amorphous Zr84Al14In2 oxide | ML-r2SCAN+rVV10 (remark: a learned potential made the glass) | E_form: -3.58 eV atom⁻¹
amorphous Ag38Ge6Te56 | ML-r2SCAN+rVV10 (remark: a learned potential made the glass) | E_form: 0.01 eV atom⁻¹
amorphous GeSi (atomic ratio Ge:Si = 73:27) | ML-r2SCAN+rVV10 (remark: a learned potential made the glass) | E_form: 0.19 eV atom⁻¹
amorphous La25Sb18S32Se25 | ML-r2SCAN+rVV10 (remark: a learned potential made the glass) | E_form: -1.22 eV atom⁻¹
amorphous PbBH (atomic ratio Pb:B:H = 20:49:31, 2.401 g/cc) | ML-r2SCAN+rVV10 (remark: a learned potential made the glass) | E_form: 0.09 eV atom⁻¹
amorphous In56Sn25P19 oxide | ML-r2SCAN+rVV10 (remark: a learned potential made the glass) | E_form: -1.96 eV atom⁻¹
WPtNiSi glass (atomic ratio W:Pt:Ni:Si = 53:28:6:13) | ML-r2SCAN meta-GGA (remark: a learned potential made the glass) | E_form: 0.03 eV atom⁻¹
amorphous Si₃₂Sr₂O₆₆ | ML-r2SCAN+rVV10 (remark: a learned potential made the glass) | E_form: -3.00 eV atom⁻¹
amorphous Ta₂₄.₂Sc₆.₁O₆₉.₇ | ML-r2SCAN+rVV10 (remark: a learned potential made the glass) | E_form: -3.17 eV atom⁻¹
amorphous ZrCrTe (atomic ratio Zr:Cr:Te = 75:19:6, 2.517 g/cc) | ML-r2SCAN+rVV10 (remark: a learned potential made the glass) | E_form: 0.11 eV atom⁻¹
amorphous Al49Si42B9 oxide | ML-r2SCAN+rVV10 (remark: a learned potential made the glass) | E_form: -3.01 eV atom⁻¹
amorphous NbSnS (atomic ratio Nb:Sn:S = 81:9:10) | ML-r2SCAN+rVV10 (remark: a learned potential made the glass) | E_form: -0.16 eV atom⁻¹
FeAlMg glass (atomic ratio Fe:Al:Mg = 46:39:15) | ML-r2SCAN meta-GGA (remark: a learned potential made the glass) | E_form: -0.03 eV atom⁻¹
amorphous Si71Nb19Ni10 | ML-r2SCAN meta-GGA (remark: a learned potential made the glass) | E_form: 0.00 eV atom⁻¹
amorphous Si₁₉.₅Al₁₁.₂Y₅.₄O₆₃.₉ | ML-r2SCAN+rVV10 (remark: a learned potential made the glass) | E_form: -3.17 eV atom⁻¹
amorphous Mg₅₅.₁La₁.₇O₁₄.₃N₂₈.₉ | ML-r2SCAN+rVV10 (remark: a learned potential made the glass) | E_form: -1.32 eV atom⁻¹